Estimates from a network trained on simulations:

ML-r2SCAN meta-GGA run on YLaO3 in Cc finished: ΔE_f = -3.72 eV per atom
ML-r2SCAN meta-GGA run on a-SiO2/(In,Sc)O_x/a-HfO2 (In:Sc = 50:50 in the interlayer) (remark: a learned potential made the glass; this method failed a lab check; the HfO2 is largely crystalline) finished: ΔV_th = -0.121 V
ML-r2SCAN+rVV10 with HSE06 band edges run on cubic MgS (100)/hexagonal GaN (11-20) finished: VBO (film − the substrate) = -0.31 eV
ML-r2SCAN+rVV10 run on Rb2SnBr3Cl3 in I-42d finished: effective mass of holes = 2.02 m_e
ML-HSE06 hybrid DFT run on Mg2GaNbO6 in R3 finished: estimated energy gap = 5.19 eV
ML-r2SCAN meta-GGA run on a-SiO2/(Sc,Yb)O_x/a-HfO2 (Sc:Yb = 50:50 in the interlayer) (remark: a learned potential made the glass; this method failed a lab check; the HfO2 is largely crystalline) finished: ΔV_th = -0.179 V
ML-r2SCAN+rVV10 run on bilayer TiTeSe (remark: this method failed a lab check) finished: separation work = 0.331 J/m^2
ML-r2SCAN+U and HSE06 run on Ca2La9Ti9O30 in P21 finished: ε_s = 31.8